# Approximate values from a learned model for known or invented materials

orthorhombic IrTe₈Br₅ [Pmna] was studied in ML-r2SCAN with spin–orbit coupling, where its conduction spin splitting coefficient α equals 0.0000 eV Å.
cubic Rb₂LiBiBr₆ [Fm3̄m] was studied in ML-r2SCAN with spin–orbit coupling, where its conduction spin splitting coefficient α equals 0.0000 eV Å.
cubic dysprosium disilicate [Fd3̄m] was studied in ML-r2SCAN with spin–orbit coupling, where its conduction spin splitting coefficient α equals 0.0000 eV Å.
Within ML-r2SCAN with spin–orbit coupling, monoclinic Ge₃Te₂S [C2/m] is found to have a conduction spin splitting coefficient α of 0.0000 eV Å.